Estimated by a model fitted to DFT

- hafnon, HfSiO4, interstitial Zn atom, q = +1: ML-predicted r2SCAN kinetic barrier to long-range diffusion 0.18 eV
- β-Ga2O3 [C2/m], Mo_Ga substitutional defect in the first coordination shell of an extra Be atom between lattice sites: ML-predicted HSE06 (remark: shallow levels aren't counted) +2/0 level, VBM-referenced 3.96 eV
- tungstenite (WS2) [P63/mmc], Zn_W-V_S pair: surrogate HSE06 reaction energy gain for Zn_W(-1) + v_S(0) → Zn_W–v_S(-1) 1.05 eV
- ZnS, substitutional Li on the Zn sublattice diffusing with a Zn vacancy [-3], zinc-blende: ML-estimated r2SCAN migration barrier 1.19 eV
- 4H-silicon carbide, complex of vanadium in an interstitial position and F in an interstitial position: ML-predicted DFT-HSE06 pairing energy (positive = bound) for (F_i–vanadium_i) (q = +1) formed from F_i (q = -1) + vanadium_i (q = +2) 1.65 eV
- rhombohedral perovskite LaAlO3, complex of the S-on-O substitution and substitutional Ta on the La site at nearest-neighbour separation: ML-estimated HSE06 (remark: shallow levels aren't counted) location of ε(+1/0) above the valence band edge 4.41 eV
- TiSi2 [Fddd], vacancy-mediated phosphorus diffusion, C54, on Ti's site, paired with a vacancy of Ti: estimated r2SCAN migration barrier 3.72 eV
- rutile GeO2, C in place of one O atom next to Hf on the Ge site: ML-HSE06 (remark: shallow levels aren't counted) location of ε(-1/-2) above the valence band edge 3.04 eV
- HfZrO4 [Pc], Al on Hf's site next to W on Hf's site, an ordered alloy: ML-HSE06 (remark: shallow levels aren't counted) -1/-2 level below the conduction band minimum 0.73 eV
- InGaZnO4 [P2/m], V_In vacancy beside As substituting for Zn, an ordered alloy: estimated HSE06 (remark: shallow levels aren't counted) +1/0 charge-state transition energy above the VBM 0.81 eV
- fluorite CaF2, extra, interstitial Na atom beside substitutional Cl on the F sublattice: estimated HSE06 binding energy for Cl_F(+1) + Na_i(+1) → Cl_F–Na_i(+2) -0.19 eV
- bixbyite Y2O3, substitutional zirconium on the yttrium sublattice paired with interstitial copper: surrogate HSE06 (remark: shallow levels aren't counted) transition level for +2/0 relative to the VBM 4.47 eV
- wurtzite BeO [P63mc], F on O's site next to W on Be's site: ML-HSE06 (remark: shallow levels aren't counted) -2/-3 charge-state transition energy above the VBM 8.6 eV
- wurtzite AlN [P63mc], complex of an Y_Al substitution and an extra, interstitial Be atom: ML-predicted HSE06 binding energy (positive if they attract) (Y_Al(0) + Be_i(+2) → Y_Al–Be_i(+2)) 0.5 eV
- Si, substitutional gallium complexed with interstitial vanadium: ML-HSE06 binding energy (positive if they attract) (Ga_Si(-1) + vanadium_i(+1) → Ga_Si–vanadium_i(0)) 0.66 eV
- wurtzite GaN, Na-on-Ga substitution and Be occupying one Ga site side by side: estimated HSE06 pair binding energy at total charge -3 -0.79 eV
- molybdenite (MoS2) [P63/mmc], first-neighbour pair formed by one Fe atom in an interstitial position and B at a site normally held by Mo: ML-predicted HSE06 binding energy when E_F lies at the conduction band's bottom 1.99 eV
- diamond, S_C-O_i pair: ML-estimated HSE06 binding energy for S_C(+1) + O_i(-2) → S_C–O_i(-1) 4.49 eV
- orthorhombic Si2N2O, Ni_i defect directly beside substitutional C on the N site: ML-predicted HSE06 binding energy of the complex formed via C_N(0) + Ni_i(+1) → C_N–Ni_i(+1) 0.8 eV
- cubic GaAs, extra, interstitial Mn atom beside La at a Ga site: estimated HSE06 fixed-charge binding energy (q = +2) 0.21 eV
- zinc-blende CdTe, I on the Te sublattice and the C_Te substitutional defect side by side: ML-predicted HSE06 binding energy (positive if they attract) (between neutral defects) 1.25 eV
- β-Si3N4, C on the N site next to a Zr_Si substitution: ML-estimated HSE06 (remark: shallow levels aren't counted) -1/-2 charge-state transition energy above the VBM 5.24 eV
- α-quartz SiO2, Ca substituting for Si paired with S on the O site: ML-predicted HSE06 neutral complex dissociation energy 3.74 eV
- bulk 2H-WSe2, vacant W site as a nearest neighbour of a single Si atom replacing Se: estimated HSE06 (remark: shallow levels aren't counted) transition level below conduction band (+1/0) 1.3 eV